At the ML-r2SCAN+rVV10 level, Cmc21 HfGeTe4(010) on P63/mmc CuScO2(11-20) (remark: this method failed a lab check) shows a work of separation of 0.45 J/m².
At the ML-r2SCAN+rVV10 level, cubic Mo<sub>3</sub>Ga(100) on cubic MgO(100), lattice match 2 (remark: this method failed a lab check) shows a work of separation of 1.14 J/m².
According to ML-r2SCAN+rVV10, cubic BP(110) on hexagonal LaGa<sub>2</sub>(10-12) (remark: this method failed a lab check) has a work of separation of 2.01 J/m².
According to ML-r2SCAN+rVV10, rhombohedral KPrS<sub>2</sub>(10-14) on SiO<sub>2</sub>(100) [P4<sub>3</sub>2<sub>1</sub>2] (remark: this method failed a lab check) has a work of separation of 1.56 J/m².
According to ML-r2SCAN+rVV10, hexagonal Zr<sub>2</sub>InN(0001) on tetragonal SnO<sub>2</sub>(100) (remark: this method failed a lab check) has a work of separation of 5.35 J/m².
At the ML-r2SCAN+rVV10 level, cubic SnF<sub>3</sub>(100) on monoclinic MgWO<sub>4</sub>(11-1) (remark: this method failed a lab check) shows a work of separation of 0.67 J/m².
At the ML-r2SCAN+rVV10 level, Pm-3m TmIn3(100) on I41/a BaWO4(001) (remark: this method failed a lab check) shows a work of separation of 1.02 J/m².
At the ML-r2SCAN+rVV10 level, Pm-3m HoRh(100) on P42/mnm SnO2(100) (remark: this method failed a lab check) shows a work of separation of 4.24 J/m².